Estimates, from a fitted model

ML-estimated bandgap [eV]
FeNa3O4: 1.16
SnCrBr3: 1.52
Li2Si2S5: 4.35
Cs1.92Rb0.08NaYBr6: 5.46
Cd0.95Zn0.05Se: 1.76
SPdSeO6: 2.29
GaGeTe3: 0.95
BaCuSO: 1.51